Machine-learning estimates, not calculations

We ran ML-HSE06 hybrid DFT on S on O's site next to interstitial Na in monoclinic HfO2 (space group P21/c) and found that its association energy for (S_O-Na_i)^{0} formed from S_O^{0} + Na_i^{0} (positive means attraction) is 0.34 eV.